| crystal | space group | case | functional | remark | result |
|---|---|---|---|---|---|
| gold(III) oxide (110) [Fdd2]/zinc diphosphide (001) [P4$_3$2$_1$2] heterojunction | - | - | ML-r2SCAN+rVV10 with HSE06 band edges | - | valence-band offset (Au$_2$O$_3$ minus ZnP$_2$) -0.39 eV |
| indium nitride/Al$_x$Ga$_{1-x}$Sb (x = 0.0625) heterojunction (substrate: InAs(110)) | - | - | ML-HSE06+SOC | this method failed a lab check | conduction-band offset (Al$_{0.0625}$Ga$_{0.9375}$Sb minus InN) 1.00 eV |
| germanium/Si$_{0.4375}$Ge$_{0.5}$Sn$_{0.0625}$ heterojunction (substrate: Ge(110)) | - | - | ML-HSE06+SOC | this method failed a lab check | conduction-band offset (Si$_{0.4375}$Ge$_{0.5}$Sn$_{0.0625}$ minus Ge) -0.08 eV |
| Ca$_2$Mn$_3$O$_8$ | C2/m, #12 | - | ML-GW (G0W0@r2SCAN) | - | predicted band-gap energy 3.30 eV |
| aluminum nitride (000$\bar{1}$)/tungsten mononitride interface | - | - | ML-r2SCAN with HSE06 band edges | this method failed a lab check | electron injection barrier 2.77 eV |
| K2SeCl4 | I4/mmm | (101) surface | ML-r2SCAN+rVV10 | - | IP 5.54 eV |
| Sc3Nb on amorphous SiO2 | - | - | ML-r²SCAN | a learned potential made the glass | work of separation W$_{sep}$ without relaxation 3.86 J/m^2 |
| In$_{0.0625}$Al$_{0.8125}$Ga$_{0.125}$As$_{0.9375}$Sb$_{0.0625}$/In$_{0.125}$Ga$_{0.875}$As$_{0.8125}$P$_{0.1875}$ heterojunction (substrate: GaAs(110)) | - | - | ML-HSE06+SOC | this method failed a lab check | valence-band offset (In$_{0.0625}$Al$_{0.8125}$Ga$_{0.125}$As$_{0.9375}$Sb$_{0.0625}$ minus In$_{0.125}$Ga$_{0.875}$As$_{0.8125}$P$_{0.1875}$) -0.22 eV |
| Ag$_3$SbSe$_2$O$_2$ | Cm, #8 | - | ML-PBEsol+SOC | - | bulk resistivity at room temperature 81 μΩ cm |
| WSi | Pm$\bar{3}$m, #221 | - | ML-r²SCAN | - | predicted band-gap energy 0.00 eV |
| Sr3P2Si3O12 | I41/a | - | ML-r2SCAN+U and PBEsol+U | - | clamped-ion dielectric permittivity ε(∞) 2.85 |
| crystalline NbScSn$_2$/hafnium oxide interface | - | - | ML-r²SCAN | a learned potential made the glass | work of separation W$_{sep}$ without relaxation 2.05 J/m^2 |